ML estimates for real and hypothetical materials (not simulated directly)

MgZn4Te5 (I-4m2), (114) surface, from the bulk band edges by ML-r2SCAN+rVV10 → ionization energy 5.5 eV
TlHgSe (10-1) (P21/c), from the bulk band edges by ML-HSE → ionization energy 4.6 eV
K2VO2(PO4) (C2/m), (201) surface, from the bulk band edges by ML-HSE → ionization energy 7.5 eV
Cs2KCu10Ag5S9 (100) (Cmmm), from the bulk band edges by ML-HSE → ionization energy 4.6 eV
CaMnGeO4 (100) (P21/c), from the bulk band edges by ML-r²SCAN → ionization energy 4.3 eV
SiSeTe (010) (Ima2), from the bulk band edges by ML-r2SCAN+rVV10 → ionization energy 5.4 eV
SrBe3F8 (111) (Pm-3m), from the bulk band edges by ML-r²SCAN → ionization energy 10.0 eV
InAl7Te16O44 (P1), (203) surface, from the bulk band edges by ML-HSE → ionization energy 7.0 eV
Ba6Bi2O11 (102) (P1), from the bulk band edges by ML-r²SCAN → ionization energy 4.2 eV
Ti8Si16O47S (01-2) (P1), from the bulk band edges by ML-r²SCAN → ionization energy 7.3 eV
Ca3Mg3Zn9CdO16 (10-2) (P-1), from the bulk band edges by ML-r²SCAN → ionization energy 5.2 eV
Cd4GeSe6 (010) (Cc), from the bulk band edges by ML-HSE → ionization energy 6.3 eV
Ca2SnTe3 (11-20) (P3), from the bulk band edges by ML-HSE → ionization energy 4.6 eV
K3FeF7 (100) (P4/mbm), from the bulk band edges by ML-HSE → ionization energy 7.6 eV
ZnTa2O6 (0001) (P-3), from the bulk band edges by ML-HSE → ionization energy 8.3 eV
Mn2O3 (P21/c), (10-1) surface, from the bulk band edges by ML-r²SCAN → ionization energy 5.6 eV